ML-r2SCAN with spin–orbit coupling predicts that C1 F2 O3 Ra2 (Pbcn, No. 60) has a VB spin-splitting coefficient α of 0.0000 eV Å. ML-r2SCAN with spin–orbit coupling predicts that Br8 Pb2 Sn1 (C2/m, No. 12) has a VB spin-splitting coefficient α of 0.0000 eV Å. ML-r2SCAN with spin–orbit coupling predicts that Ag2TeI4 (C2/m) has a VB spin-splitting coefficient α of 0.0000 eV Å. ML-r2SCAN with spin–orbit coupling gives Br6 Pb1 Sr2 (P2_1/c, No. 14) a VB spin-splitting coefficient α of 0.0000 eV Å. ML-r2SCAN with spin–orbit coupling predicts that C20H13IO2S (P-1, No. 2) has a VB spin-splitting coefficient α of 0.0000 eV Å. ML-r2SCAN with spin–orbit coupling gives K2Ge(CN)4I2 (P21/c) a VB spin-splitting coefficient α of 0.0000 eV Å. ML-r2SCAN with spin–orbit coupling gives Ag4 I12 Li1 Rb4 Y1 (Fm-3m, No. 225) a VB spin-splitting coefficient α of 0.0000 eV Å. ML-r2SCAN with spin–orbit coupling predicts that B18 C1 Si4 Y1 (C2/m, No. 12) has a VB spin-splitting coefficient α of 0.0000 eV Å.